Surrogate-model predictions

## cubic dititanium carbide (100) deposited on NaCl-type protactinium nitride (111)
ML-predicted r²SCAN+rVV10 results
interface separation energy: 3.25 J m-2

## tetragonal ditungsten boride (211) deposited on cubic calcium selenide (100)
ML-predicted r²SCAN+rVV10 results
remark: this method failed a lab check: work of separation
interface separation energy: 1.37 J m-2

## tetragonal diplatinum silicide (112) deposited on B2 NdHg(100)
ML-predicted r²SCAN+rVV10 results
interface separation energy: 3.3 J m-2

## P6/mmm CoSn(0001) on P-3m1 SrMg2As2(0001)
ML-predicted r²SCAN+rVV10 results
remark: this method failed a lab check: work of separation
interface separation energy: 1.44 J m-2

## Fm-3m TiN(100) on R-3m Ca2PI(10-14)
ML-predicted r²SCAN+rVV10 results
remark: this method failed a lab check: work of separation
interface separation energy: 0.58 J m-2

## P63/mmc Pm(0001) on R-3m RbLuSe2(11-20)
ML-predicted r²SCAN+rVV10 results
remark: this method failed a lab check: work of separation
interface separation energy: 1.21 J m-2

## Fm-3m La(100) on Pm-3m Ti3AlC(100)
ML-predicted r²SCAN+rVV10 results
interface separation energy: 2.31 J m-2

## interface between cerium(111) and calcium stannate (001)
ML-predicted r²SCAN+rVV10 results
remark: this method failed a lab check: a work of adhesion's change between two substrates
work of interfacial separation per unit area: 3.75 J m-2